| Crystal | Symmetry | Functional | Result |
|---|---|---|---|
| YInSeS | P-6m2, hexagonal | ML-DFT-HSE06 | high-frequency dielectric constant ε∞ 7.85 |
| Cr3BiSe6 | R-3, rhombohedral | ML-DFT-HSE06 | high-frequency dielectric constant ε∞ 13.1 |
| SrCaBeP2 | Pmna, orthorhombic | ML-DFT-r2SCAN | high-frequency dielectric constant ε∞ 7.67 |
| CuSi2B11P3 | P1, triclinic | ML-DFT-HSE06 | high-frequency dielectric constant ε∞ 10.0 |
| Na2NiP2S6 | P21/c, monoclinic | ML-r²SCAN+rVV10 and HSE06 | high-frequency dielectric constant ε∞ 4.63 |
| Ba2Cu3O4Br2 | I4/mmm, tetragonal | ML-PBEsol+U | high-frequency dielectric constant ε∞ 5.17 |
| Zn2Ni4Pt3Rh6WO24 | P1, triclinic | ML-r²SCAN and HSE06 | high-frequency dielectric constant ε∞ 6.46 |
| BaGd2O4 | Pnma, orthorhombic | ML-HSE06, on the structure from r²SCAN | optical dielectric constant ε∞ calculated with HSE06 3.93 |
| Rb2NaTlF6 | I4/m, tetragonal | ML-DFT-r2SCAN | optical dielectric constant calculated with r2SCAN 2.20 |
| Gd3Bi5O12 | Fmmm, orthorhombic | ML-r²SCAN and HSE06 | high-frequency dielectric constant ε∞ 4.83 |
| CuGaO2 | C2/c, monoclinic | ML-DFT-HSE06 | high-frequency dielectric constant ε∞ 4.56 |
| Rb12Ti3In11O26 | R3, rhombohedral | ML-DFT-r2SCAN | optical dielectric constant calculated with r2SCAN 4.24 |
| AcZrTaO6 | Pna21 | ML-PBE0 | high-frequency dielectric constant ε∞ 4.19 |
| Na3LiAl4Te8 | P-4, tetragonal | ML-DFT-r2SCAN | optical dielectric constant calculated with r2SCAN 5.22 |
| Al3In3Te8Se | P1, triclinic | ML-DFT-r2SCAN | optical dielectric constant calculated with r2SCAN 7.67 |
| Sr4OF6 | P42/nmc | ML-DFT-HSE06 | high-frequency dielectric constant ε∞ 2.21 |